lanthanum disilicide [P6/mmm]
functional: ML-r²SCAN+rVV10
estimated band gap Eg: 0.0 eV

La11Y2Ag12W [P42/mnm]
functional: ML-r2SCAN
estimated band gap Eg: 0.0 eV

Rb5Ta2Mo3C4N6 [P6_3/mmc]
functional: ML-r2SCAN
estimated band gap Eg: 0.0 eV

HfNiPdAl [P-3m1]
functional: ML-r2SCAN
estimated band gap Eg: 0.0 eV

TiNbCu5Sb4Se3 [Cm]
functional: ML-r²SCAN+D4
estimated band gap Eg: 0.3 eV

La3Ag2 [P312]
functional: ML-r2SCAN
estimated band gap Eg: 0.0 eV

Ti4AgAu [P4/mmm]
functional: ML-r2SCAN
estimated band gap Eg: 0.0 eV

Ni3PtRu5Ga3 [P3m1]
functional: ML-r2SCAN
estimated band gap Eg: 0.0 eV

MgPdIr2O6 [Cmmm]
functional: ML-r2SCAN
estimated band gap Eg: 0.0 eV

Ba4Y2Hg5ScO14 [Cmmm]
functional: ML-r²SCAN+U
estimated band gap Eg: 0.0 eV

Zr5Al [P4/mmm]
functional: ML-r2SCAN
estimated band gap Eg: 0.0 eV

Ag3GaSnO5 [P2/c]
functional: ML-r²SCAN+rVV10
estimated band gap Eg: 0.6 eV